Learned estimates of DFT results for known or invented materials (not calculations):

ML-r²SCAN run on amorphous NiSiB (atomic ratio Ni:Si:B = 42:52:6) (remark: a learned potential made the glass) finished: density = 5.42 g/cm³
ML-r2SCAN+rVV10 run on amorphous GeSbTe (atomic ratio Ge:Sb:Te = 12:42:46) (remark: a learned potential made the glass) finished: density = 5.85 g/cm³
ML-r2SCAN+rVV10 run on amorphous Zn49Hf46In5 oxide (remark: a learned potential made the glass) finished: density = 7.80 g/cm³
ML-r2SCAN+rVV10 run on amorphous Si53B47 oxynitride with 40% N (remark: a learned potential made the glass) finished: density = 2.26 g/cm³
ML-r²SCAN run on WIrCo glass (atomic ratio W:Ir:Co = 53:41:6) (remark: a learned potential made the glass) finished: density = 16.60 g/cm³
ML-r2SCAN+rVV10 run on amorphous Pb–Y–O (25.2 at.% Pb, 19.8 at.% Y and 55 at.% O) (remark: a learned potential made the glass) finished: density = 6.99 g/cm³
ML-r²SCAN run on FeWB glass (atomic ratio Fe:W:B = 84:4:12) (remark: a learned potential made the glass) finished: density = 8.15 g/cm³
ML-r²SCAN run on CoAlCrB glass (atomic ratio Co:Al:Cr:B = 71:11:5:13) (remark: a learned potential made the glass) finished: density = 7.67 g/cm³
ML-r2SCAN+rVV10 run on amorphous GaGeSe (atomic ratio Ga:Ge:Se = 33:43:24) (remark: a learned potential made the glass) finished: density = 5.12 g/cm³
ML-r2SCAN+rVV10 run on amorphous AgGeS (atomic ratio Ag:Ge:S = 20:34:46) (remark: a learned potential made the glass) finished: density = 4.61 g/cm³
ML-r2SCAN+rVV10 run on amorphous SbTeS (atomic ratio Sb:Te:S = 55:18:27) (remark: a learned potential made the glass) finished: density = 5.28 g/cm³
ML-r2SCAN+rVV10 run on amorphous Ta–Ti–Hf–O (18.5 at.% Ta, 7.9 at.% Ti, 3.9 at.% Hf and 69.7 at.% O) (remark: a learned potential made the glass) finished: density = 7.04 g/cm³